Machine-learning estimates, not calculations

Crystal; Method; Remark; Result
P63/mmc RhTe(10-10) on Pnma PtSi(101); ML-estimated r2SCAN+rVV10; -; work of separation (WoS) 1.17 J/m^2
YbPd(110) on top of Lu2Ti2O7(110); ML-estimated r2SCAN+rVV10; this method failed a lab check: work of separation; work of separation (WoS) 1.53 J/m^2
P63/mmc Zr(0001) on P63/mcm Zr5Si3(10-10); ML-estimated r2SCAN+rVV10; -; work of separation (WoS) 3.73 J/m^2
Ir(001)/lithiophosphate-structured Li3PO4(110); ML-estimated r2SCAN+rVV10; this method failed a lab check: a work of adhesion's change between two substrates; interfacial cleavage energy 0.66 J/m^2
CoGe(100) on top of Li3P(0001); ML-estimated r2SCAN+rVV10; this method failed a lab check: work of separation; work of separation (WoS) 1.4 J/m^2
P-421c Pd4Se(100) on C2/m Hf2Te(100); ML-estimated r2SCAN+rVV10; -; work of separation (WoS) 3.17 J/m^2
Zr(10-11) on top of Nb5Ge3(110); ML-estimated r2SCAN+rVV10; -; work of separation (WoS) 3.75 J/m^2
Au(111) on top of LiI(100); ML-estimated r2SCAN+rVV10; this method failed a lab check: work of separation; work of separation (WoS) 0.5 J/m^2